* BiLuO₃/BaTi₀.₂₅Ge₀.₇₅O₃, coherently strained to (001)-oriented Ba₀.₅Ca₀.₅ZrO₃: an ML model of a dielectric-dependent hybrid + SOC (remark: this method failed a lab check) VBO (first layer relative to the second layer) 0.8 eV
* Ba10(PO4)6S in P-421m, (100) surface: ML-r²SCAN specific surface energy 0.7 J/m^2
* Ga₃AsS₃ in No. 8: ML-r2SCAN and r2SCAN+rVV10 high-frequency dielectric constant 6.7
* LiCa₂CuSeS₂ in No. 122, temperature: 300: ML-r²SCAN κ_L (avg., isotopically pure, 300 K, r2SCAN-BTE) 2.1 W m⁻¹ K⁻¹
* AuSi(11-22) slab in No. 194: ML-r²SCAN workfunction 4.8 eV
* MgAl₂VO₆ in No. 69: ML-r2SCAN+U m_h* 9 m_e
* hexagonal ZnS (10-10) deposited on cubic Ge (110), lattice match 2: ML-r2SCAN+rVV10 with HSE06 band edges VBO (film relative to the substrate) -2.0 eV
* Au₃ScO₆ in No. 2, Cl at the O position (Cl_O): ML-r2SCAN with HSE06 band edges (remark: further charges may be stable) (0/-) defect level above the top of the valence band 2.3 eV
* F-43m ZnS(110) on Cmc21 BaZnF4(110): ML-r2SCAN+rVV10 (remark: this method failed a lab check) work of separation per unit area 0.8 J/m^2
* β-Al₁.₅In₀.₂₅Ga₀.₂₅O₃/β-Al₁.₂₅In₀.₅Ga₀.₂₅O₃, coherently strained to (010)-oriented β-AlGaO₃: an ML model of a dielectric-dependent hybrid + SOC (remark: this method failed a lab check) VBO (first layer relative to the second layer) -0.1 eV
* Cr₈GaAs₃ in No. 139: ML-r²SCAN shear modulus G 58 GPa
* OsNi₂(001) slab in No. 71: ML-r2SCAN+rVV10 specific surface energy 3.1 J/m^2
* Sc2CuNi in Pm-3m, Sc and Cu on each other's sites, charge: 0: ML-r²SCAN ΔE for site exchange of a nearby atom pair 1.7 eV
* Fe₇₉B₁₃Al₈ metallic glass: ML-r²SCAN (remark: a learned potential made the glass) density (d) 7.0 g/cm³
* InGaAs₂ channel with an a-Ba₀.₇Sc₀.₃O₁.₁₅ dielectric: ML-r2SCAN with hybrid band edges (remark: a learned potential made the glass; this method failed a lab check) conduction band offset (insulator relative to the semiconductor) 2.2 eV
* β-Al₁.₂₅In₀.₂₅Ga₀.₅O₃/β-Al₀.₂₅Ga₁.₇₅O₃, coherently strained to (010)-oriented β-Al₀.₂₅In₀.₂₅Ga₁.₅O₃: an ML model of a dielectric-dependent hybrid + SOC (remark: this method failed a lab check) CBO (second layer relative to the first layer) -0.5 eV
* a-SiO₂-B₂O₃-Al₂O₃ (molar ratio 81.7:10.7:7.7): ML-r²SCAN (remark: a learned potential made the glass) dielectric constant κ (static) 4.0
* Nb3Ge on 3C-SiC(110): ML-r2SCAN with HSE06 band edges (remark: this method failed a lab check) Schottky barrier Φ_n 0.4 eV
* NaLiRh5ZnAu4In20 in Cm, (100) surface: ML-RPBE RPBE adsorption energy of OH -0.5 eV
* LuScO3 in R3c, (11-20) surface: an ML model of the study of adsorption in HSE06 (starting from r2SCAN's structures) adsorption energy E_ads of NH₃ calculated with the HSE06 hybrid functional -1.3 eV
* Sc₃Ni₄Ge₄(105) slab in No. 71: ML-r2SCAN+rVV10 workfunction 4.2 eV
* Co₃₈Fe₂₉B₂₈Cr₅ metallic glass: ML-r²SCAN (remark: a learned potential made the glass; the modulus is about 15% above a fully relaxed glass's) elastic modulus (E) 197 GPa
* double-layer TaPt₂S₂: ML-r2SCAN+rVV10 (remark: this method failed a lab check) separation energy per unit area 0.41 J/m^2
* P-AuBr (001) deposited on cubic Si (111), lattice match 2: ML-r2SCAN+rVV10 with HSE06 band edges VBO (film relative to the substrate) -0.3 eV